| compound | space group | case | method | energy of formation [eV] |
|---|---|---|---|---|
| Ba4Ca2Cd2TeP4S | C2/c | neutral Te monovacancy (V(Te)), Te-rich conditions | ML-r²SCAN+rVV10 | 4.14 |
| Ba4ZnFe3Rh4O2 | P1 | neutral Ba monovacancy (V(Ba)), Ba-rich conditions | ML-r²SCAN+rVV10 | 2.83 |
| nickelous fluoride (NiF2) | P42/mnm | neutral F monovacancy (V(F)), F-rich conditions | ML-r²SCAN+U | 6.00 |
| YPd4In8 | I4/mmm | neutral Y monovacancy (V(Y)), Y-rich conditions | ML-r²SCAN | 2.14 |
| Na2SiSe3 | Cmc21 | neutral Se monovacancy (V(Se)), Se-rich conditions | ML-r²SCAN | 2.17 |
| Ti2VSn | Pmmm | neutral Ti vacancy, Ti-rich | ML-r²SCAN | 1.67 |
| Lu2Sc4Ti6N3O | P3m1 | neutral N monovacancy (V(N)), N-rich conditions | ML-r²SCAN | 4.75 |
| Li2TaMoO4 | C2 | neutral O monovacancy (V(O)), O-rich conditions | ML-r²SCAN | 5.40 |